Within ML-r²SCAN shifted to the HSE06 gap, KNa2I2Cl2 [Fdd2] is found to have an estimated absorption edge offset above E_g of 0.322 eV.